{"formula": "orthorhombic Sr2O(CN2)", "sg": "#72", "xc": "ML-DFT-r2SCAN", "bulk modulus [GPa]": 72}
{"formula": "monoclinic Mg4Ta2O9", "sg": "#6", "xc": "ML-DFT-r2SCAN", "predicted band gap [eV]": 4.27}
{"formula": "orthorhombic Ca2CoF7", "sg": "#62", "xc": "ML-r²SCAN+U", "electron effective mass [mₑ]": 45}
{"formula": "Cd(0001)/single-layer ZrS2 junction", "xc": "ML-r²SCAN+rVV10", "energy per unit area to separate the interface into unrelaxed slabs [J/m2]": 0.59}
{"formula": "monolayer α-In2Se3 (octahedral In down) on Al(110)", "xc": "ML-r²SCAN+rVV10", "energy per unit area to separate the interface into unrelaxed slabs [J/m2]": 1.70}
{"formula": "orthorhombic Li4O", "sg": "#67", "xc": "ML-DFT-r2SCAN", "heat of formation [eV/atom]": -1.11}
{"formula": "Sc2PbS", "sg": "R-3m", "xc": "ML-DFT-r2SCAN", "electrical resistivity at 300 K [micro-ohm cm]": 32.9}
{"formula": "monoclinic Cu6Ag3Te8Se4", "sg": "#12", "xc": "ML-DFT-HSE06", "predicted band gap [eV]": 0.00}
{"formula": "cubic LiRu3", "sg": "#221", "xc": "ML-r²SCAN, quasi-harmonic to first order", "direction-averaged linear expansion coefficient αL(300 K) computed with the r2SCAN functional [ppm/K]": 10.1}
{"formula": "monoclinic BiTa(P2O7)2", "sg": "#14", "xc": "ML-DFT-r2SCAN", "shear modulus [GPa]": 33.5}
{"formula": "rhombohedral LaHo3(OH)12", "sg": "#148", "xc": "ML-DFT-HSE06", "remark": "4f levels left out", "predicted band gap [eV]": 5.99}
{"formula": "amorphous Si62Y38 oxynitride with 28% N", "xc": "ML-DFT-r2SCAN", "remark": "a learned potential made the glass", "energy of formation [eV/atom]": -2.69}
{"formula": "Al", "sg": "Fm-3m", "case": "dilute Zr solute", "xc": "ML-DFT-r2SCAN", "heat of solution ΔH_sol from the pure element [eV]": -1.31}
{"formula": "glassy Te16Hf15Ti2.3O66.7", "xc": "ML-DFT-r2SCAN", "remark": "a learned potential made the glass", "total dielectric constant (electronic + ionic)": 17.4}
{"formula": "glassy InAsSe (atomic ratio In:As:Se = 18:4:78)", "xc": "ML-DFT-r2SCAN", "remark": "a learned potential made the glass", "total dielectric constant (electronic + ionic)": 14.7}
{"formula": "monolayer SnO on PtTe2", "xc": "ML-r²SCAN+rVV10", "energy per unit area to separate the interface into unrelaxed slabs [J/m2]": 0.22}